ZrVSi on Ga2AsP(110)
functional: ML-r²SCAN
interface energy: 0.23 J/m²

Ti2Ga on BeTe(110)
functional: ML-r²SCAN
interface energy: 0.69 J/m²

WSi₂/CdZnTe₂(001) Schottky contact
functional: ML-r²SCAN
interface energy: 2.09 J/m²

ZrPd₃/AlN(0001) Schottky contact
functional: ML-r²SCAN
interface energy: 2.07 J/m²

TaRh₃/SiGe(110) Schottky contact
functional: ML-r²SCAN
interface energy: -0.24 J/m²

YIr/AlGaAs₂(001) Schottky contact
functional: ML-r²SCAN
interface energy: -0.19 J/m²

Zr2Ni on AlGaSb2(110)
functional: ML-r²SCAN
interface energy: 0.00 J/m²

Mo/AlP(110) Schottky contact
functional: ML-r²SCAN
interface energy: 1.40 J/m²

NbS/GaN(101̄0) Schottky contact
functional: ML-r²SCAN
interface energy: 1.04 J/m²

Nb3Ga on Ga2AsSb(001)
functional: ML-r²SCAN
interface energy: 0.55 J/m²

Nb₃In/GaN(0001) Schottky contact
functional: ML-r²SCAN
interface energy: 0.35 J/m²

TiIr/SiGe(110) Schottky contact
functional: ML-r²SCAN
interface energy: 0.48 J/m²

WRh3 on GaP(110)
functional: ML-r²SCAN
interface energy: 0.53 J/m²

Ca₅Si₃/GaN(0001) Schottky contact
functional: ML-r²SCAN
interface energy: 0.87 J/m²

ScGe/Ga₂AsP(001) Schottky contact
functional: ML-r²SCAN
interface energy: -0.26 J/m²

YPt₂/GaAs(001) Schottky contact
functional: ML-r²SCAN
interface energy: 0.34 J/m²